## I4/mmm Ba3In2O6(001) on Cmcm BaZnOS(001), fit 2
ML-r2SCAN+rVV10 with HSE06 band edges results
conduction offset (film less substrate): -2.34 eV

## R-3m AgScO2(0001) on I4mm Pb2ZrTiO6(110) [perovskite (100)], fit 2
ML-r2SCAN+rVV10 with HSE06 band edges results
conduction offset (film less substrate): 0.46 eV

## monoclinic SrSiO₃(101̄)/hexagonal MoTe₂(0001) interface, fit 2
ML-r2SCAN+rVV10 with HSE06 band edges results
conduction offset (film less substrate): 2.16 eV

## trigonal ZrS₂(0001)/tetragonal Sr₂TiO₄(001) interface
ML-r2SCAN+rVV10 with HSE06 band edges results
conduction offset (film less substrate): -2.60 eV

## hexagonal CdSe(101̄0)/orthorhombic CaSc₂O₄(001) interface
ML-r2SCAN+rVV10 with HSE06 band edges results
conduction offset (film less substrate): -2.37 eV

## orthorhombic Ba₂ZnBi₂(010)/cubic Y₂O₃(110) interface, fit 2
ML-r2SCAN+rVV10 with HSE06 band edges results
conduction offset (film less substrate): -1.46 eV

## cubic ZnGa₂O₄(100)/cubic InP(100) interface
ML-r2SCAN+rVV10 with HSE06 band edges results
conduction offset (film less substrate): 0.37 eV

## monoclinic Ba₂Bi₂O₅(100)/β-Ba₂TiO₄(001) interface
ML-r2SCAN+rVV10 with HSE06 band edges results
conduction offset (film less substrate): -2.16 eV

## cubic AlAs(110)/orthorhombic La₂TiO₅(001) interface, fit 2
ML-r2SCAN+rVV10 with HSE06 band edges results
conduction offset (film less substrate): -0.16 eV

## R-3m BaGeF6(10-10) on Ia-3 Sc2O3(100)
ML-r2SCAN+rVV10 with HSE06 band edges results
conduction offset (film less substrate): -0.63 eV

## tetragonal AlGaAs₂(100) [zincblende (110)]/tetragonal Ga₂AsP(100) [zincblende (110)] interface, fit 3
ML-r2SCAN+rVV10 with HSE06 band edges results
conduction offset (film less substrate): -0.15 eV

## orthorhombic CaZrO₃(010)/hexagonal Si₃N₄(101̄0) interface
ML-r2SCAN+rVV10 with HSE06 band edges results
conduction offset (film less substrate): -1.90 eV